According to ML-r2SCAN meta-GGA, Mn at infinite dilution in platinum has a dissolution energy from the elemental solute of -2.2 eV.